According to ML-r2SCAN, BeSi2B2 [Pnma] (remark: without LO-TO splitting) has a highest zone-center phonon of 872 cm⁻¹.
According to ML-r2SCAN, Ir$_{3}$ZnGa$_{2}$ [F-43m] has a bulk modulus of 242 GPa.
At the ML-r2SCAN+rVV10 level, amorphous Al66Si34 oxynitride with 20% N (remark: a learned potential made the glass) shows a density of 2.95 g/cm³.
According to ML-r2SCAN+rVV10, a (001)-oriented NaBa$_{2}$Lu$_{2}$AsSe$_{2}$S$_{2}$ surface [C2/m] has a surface energy of 0.70 J/m².
At the ML-r2SCAN level, a (001)-oriented Sr(OH)Cl surface [Pbca] shows an ionization energy of 6.63 eV.
At the ML-r2SCAN level, the (112) surface of MnSiN3 [Cm] shows a surface energy of 1.47 J/m².
At the ML-r2SCAN level, HfC/InAs(001) shows an interface energy of 0.83 J/m².
At the ML-HSE06 level, ZnNiSbWO$_{7}$ [C2/c] shows an electronic permittivity of 4.74.
According to ML-r2SCAN, SrNi3 [P63/mmc] has a predicted band gap of 0.00 eV.
At the ML-r2SCAN level, Mo2IrB6 [P4122] shows a formation energy of -0.29 eV per atom.
At the ML-r2SCAN level, MgTiWO$_{6}$ [R3] shows a static dielectric constant of 29.7.
At the ML-r2SCAN with hybrid band edges level, a-SiO$_{2}$ deposited on InGaAs$_{2}$ (remark: a learned potential made the glass; this method failed a lab check) shows an electron barrier of 4.61 eV.
At the ML-r2SCAN+rVV10 level, Al$_{0.42}$Si$_{0.38}$B$_{0.2}$O$_{1.21}$N$_{0.32}$ glass (remark: a learned potential made the glass) shows a formation energy of -2.52 eV/atom.
At the ML-r2SCAN level, AcLaCr$_{8}$S$_{16}$ [P6$_{3}$/m] (remark: without LO-TO splitting) shows a highest zone-center phonon of 402 cm⁻¹.
According to ML-r2SCAN with HSE06's shift, La$_{2}$O$_{3}$–HfO$_{2}$–TeO$_{2}$ glass (33.3 mol% La$_{2}$O$_{3}$, 34.7 mol% HfO$_{2}$, 32 mol% TeO$_{2}$) (remark: a learned potential made the glass; this method failed a lab check) has a predicted Tauc gap of 4.01 eV.
At the ML-r2SCAN+rVV10 level, amorphous Si69Ge21Ca10 oxide (remark: a learned potential made the glass) shows a Young's modulus of 61 GPa.
At the ML-r2SCAN level, a neutral S-site vacancy (VS) in In$_{3}$NbS$_{4}$ [P-43m] (sulfur-rich environment) shows a formation energy of 2.93 eV.
At the ML-r2SCAN level, Si$_{0.59}$Al$_{0.21}$Zr$_{0.1}$P$_{0.1}$O$_{1.46}$N$_{0.32}$ glass (remark: a learned potential made the glass) shows a static dielectric constant of 6.39.
According to ML-r2SCAN+rVV10 with HSE06 band edges, Cccm SrGa2Te4(010) on P-6m2 GaSe(0001) has a valence offset (film less substrate) of 1.31 eV.
At the ML-r2SCAN level, amorphous Al66Zr29Ti5 oxide (remark: a learned potential made the glass) shows a static dielectric constant of 13.5.
According to ML-r2SCAN with HSE06 band edges, a Pm dopant on a Dy site (PmDy) in cubic Dy$_{2}$O$_{3}$ (remark: further charges may be stable; 4f levels left out) has a transition level above valence band (0/-1) of 5.36 eV.
According to ML-r2SCAN+rVV10, a (0001)-oriented La$_{3}$CuO$_{5}$ surface [P6$_{3}$/mmc] has an ionization energy of 4.55 eV.
At the ML-r2SCAN+rVV10 level, MgCu3Al4Te8 [P1] shows a shear modulus of 20.9 GPa.
At the ML-r2SCAN level, amorphous Ge87Ta13 oxynitride with 40% N (remark: a learned potential made the glass) shows a formation energy of -1.53 eV/atom.